Machine-learning estimates for materials that may not exist (not simulated directly):

[ML-r2SCAN+rVV10] Pb(111) deposited on B-terminated HfB2(0001) (aluminium diboride type) (remark: this method failed a lab check): interfacial cleavage energy = 2.10 J m⁻²
[ML-r2SCAN+rVV10] Tl(0001) on RuB2(110) (ruthenium diboride structure) (remark: this method failed a lab check): interfacial cleavage energy = 1.60 J m⁻²
[ML-r2SCAN+rVV10] Ir(111) deposited on PtCoO2(01−12) (delafossite type) (remark: this method failed a lab check): interfacial cleavage energy = 2.47 J m⁻²
[ML-r2SCAN+rVV10] Ag(111) deposited on B-terminated TaB2(0001) (aluminium diboride type) (remark: this method failed a lab check): interfacial cleavage energy = 2.19 J m⁻²
[ML-r2SCAN+rVV10] Ti(0001) deposited on KBr(001) (rock salt type) (remark: this method failed a lab check): interfacial cleavage energy = 0.57 J m⁻²
[ML-r2SCAN+rVV10] AgMg(110) deposited on N-terminated TaN(11−21) (ε-TaN structure) (remark: this method failed a lab check): interfacial cleavage energy = 1.95 J m⁻²
[ML-r2SCAN+rVV10] Rh(001) deposited on SrF2(111) (fluorite type) (remark: this method failed a lab check): interfacial cleavage energy = 0.62 J m⁻²
[ML-r2SCAN+rVV10] Al(111) deposited on Mo2C(110) (ζ-Fe2N type) (remark: this method failed a lab check): interfacial cleavage energy = 3.68 J m⁻²